Estimated by a model fitted to DFT

We ran ML-HSE06 on the nearest-neighbour pair of F at a site normally held by O and one Mn atom in an interstitial position in β-Ga2O3 and found that its binding energy (positive if they attract) (F_O(+1) + Mn_i(0) → F_O–Mn_i(+1)) is 0.08 eV. We ran estimated HSE06 on an extra, interstitial Fe atom beside a vacant Hf site in monoclinic HfO2 (remark: shallow levels aren't counted) and found that its position of the +1/0 level above the VBM is 1.54 eV. When the nearest-neighbour configuration of one Sb atom in place of a host Si atom and Mg occupying one Si site in alpha-quartz SiO2 (P3221) is calculated with estimated HSE06, the binding energy for Mg_Si(-2) + Sb_Si(-1) → Mg_Si–Sb_Si(-3) is -1.17 eV. When Pd in place of one C atom beside substitutional Cl on the C sublattice in 4H-SiC (P63mc) is calculated with surrogate HSE06, the binding energy (positive if they attract) (Cl_C(0) + Pd_C(-1) → Cl_C–Pd_C(-1)) is 1.49 eV.